# Machine-learning estimates for known or invented materials (not first-principles results)

ML-r2SCAN+rVV10 gives tetragonal Rb2Te2BiP [P4mm] a CBM effective mass of 0.32 m_e. ML-r2SCAN+rVV10 gives orthorhombic B14H10N2Te [Pnnm] a CBM effective mass of 2.9 m_e. ML-r2SCAN+rVV10 predicts that monoclinic BaSrLuRuO6 [P21] has a CBM effective mass of 1.25 m_e. ML-r²SCAN gives trigonal MgSiF6 [P-31c] a CBM effective mass of 0.58 m_e.